Neural-network predictions for known or invented materials (not simulated directly):

ML-r²SCAN run on TaPGe (P4/nmm, No. 129), single P ↔ Ge site swap, charge: 0 finished: energy to exchange two nearby atoms = 0.8 eV
ML-r²SCAN run on Y2(CN2)3 (C2/m, No. 12), single C ↔ N site swap, charge: 0 finished: energy to exchange two nearby atoms = 2.8 eV
ML-r²SCAN run on AgSCN (P-1), N and S on each other's sites, charge: 0 finished: energy to exchange two nearby atoms = 1.0 eV
ML-r²SCAN run on Si2(CN2)N2 (Aea2), C and N on each other's sites, charge: 0 finished: energy to exchange two nearby atoms = 2.8 eV
ML-r²SCAN run on AgPdNbO4 (Pmna, No. 53), single Pd ↔ Nb site swap, charge: 0 finished: energy to exchange two nearby atoms = 1.8 eV
ML-r²SCAN+rVV10 run on Sb8Mn9 (R-3m, No. 166), single Sb ↔ Mn site swap, charge: 0 finished: energy to exchange two nearby atoms = 2.0 eV
ML-r²SCAN run on GePb3O8 (P3_221, No. 154), single Ge ↔ Pb site swap, charge: 0 finished: energy to exchange two nearby atoms = 0.7 eV
ML-r²SCAN+rVV10 run on MnCd3Se4 (P-43m, No. 215), single Cd ↔ Mn site swap, charge: 0 finished: energy to exchange two nearby atoms = 0.0 eV
ML-r²SCAN run on ScHfAs2 (R-3m, No. 166), single Sc ↔ As site swap, charge: 0 finished: energy to exchange two nearby atoms = 6.8 eV
ML-r²SCAN run on Sc3MgY2 (P4/mmm, No. 123), single Mg ↔ Sc site swap, charge: 0 finished: energy to exchange two nearby atoms = 0.3 eV
ML-r²SCAN run on Sr2BaGe2OS6 (P-421m), Ge and Ba on each other's sites, charge: 0 finished: energy to exchange two nearby atoms = 4.0 eV
ML-r²SCAN run on Ti3WN4 (Pm-3m, No. 221), single W ↔ Ti site swap, charge: 0 finished: energy to exchange two nearby atoms = -0.2 eV
ML-r²SCAN+rVV10 run on La2S3 (P2_1/c, No. 14), single La ↔ S site swap, charge: 0 finished: energy to exchange two nearby atoms = 7.8 eV
ML-r²SCAN+rVV10 run on Al2GaCuTeO3 (R3, No. 146), single Al ↔ Cu site swap, charge: 0 finished: energy to exchange two nearby atoms = 4.8 eV
ML-r²SCAN run on MnCoSi (Pnma), Co and Mn on each other's sites, charge: 0 finished: energy to exchange two nearby atoms = 1.5 eV
ML-r²SCAN run on Cu2ZnO4 (I4_1/a, No. 88), single Zn ↔ Cu site swap, charge: 0 finished: energy to exchange two nearby atoms = 1.8 eV